ML-r2SCAN+rVV10 predicts that Y6Sn2SbTe3 in C2/m has a N(EF) including spin-orbit coupling of 0.209 per eV per atom.
ML-DFT (r2SCAN) gives SrNiPtGe2 in P4/nmm a transverse elastic wave velocity vt of 2.21 km s⁻¹.
ML-DFT (r2SCAN) gives Sr6CaHf(GaO3)6 in R-3 (at a temperature of 300 K) a κph of 1.51 W/m-K.
ML-DFT (r2SCAN) gives Se5Ga2Ge5 in I4/mmm an atomic volume of 23.0 Å³/atom.
ML-r2SCAN+U gives Fe3SnAsF16 in P-42m a predicted slope of the minimum direct gap vs. ln(V/V0) of 1.18 eV.
ML-r2SCAN+rVV10 gives Mg3Ir2CSe4S2 in P21/c a transverse elastic wave velocity vt of 2.65 km s⁻¹.
ML-DFT (r2SCAN) gives La5PtZn4 in P4/mmm an absorptive part of the interband relative permittivity at 3 eV of 7.68.
ML-r2SCAN+U predicts that BaMo(PO4)2 in P-3 has a volume scaling exponent of the magnetic moment of 0.03.